Estimates, from a fitted model

# ML-estimated band gap energy [electron volts]; ML-estimated thermal conductivity [W/(m K)]
PtRb2I2Cl4 | 1.74, 0.64
In2GeS3 | 1.59, 1.23
Ag4NiSi2S7 | 1.85, 0.356
Na0.6Cu1.4CdSnS4 | 1.59, 1.50
orthorhombic VMn2O5 (Pnma, orthorhombic) | 1.92, 2.70
Sr3Al0.5Ga0.5As3 | 1.22, 1.15
In3SbAs2 | 0.15, 8.3
Ca0.23Mg0.77SiN2 | 5.20, 7.9